MoAs$_{4}$O$_{12}$ in P$\bar{1}$ / ML-DFT-HSE06 / electronic permittivity 3.54
Be4Ag2GeTe4Se3 in Cc / ML-GW (G0W0 from r²SCAN) / predicted band gap 1.58 eV
a-Si$_{0.37}$Li$_{0.36}$Al$_{0.27}$O$_{x}$ / ML-r²SCAN with HSE06's shift (remark: a learned potential made the glass; this method failed a lab check) / predicted Tauc gap 6.32 eV
fcc Pt (100) contact on tetragonal AgGaSe$_{2}$ (101) / ML-r²SCAN+rVV10 with HSE06 band edges (remark: this method failed a lab check) / electron barrier 0.54 eV
CoGaS$_{3}$ in Amm2 / ML-DFT-r2SCAN / hole mass 1.68 m_e
BiCuS$_{2}$ in Pnma / ML-r²SCAN and r²SCAN+rVV10 / static permittivity 24.4
LiCu$_{3}$S$_{2}$ in Ibam / ML-DFT-HSE06 / predicted band gap 2.17 eV
TlGa$_{3}$(BO$_{3}$)$_{4}$ in P2/c / ML-DFT-r2SCAN (remark: without LO-TO splitting) / top optical phonon 1358 cm⁻¹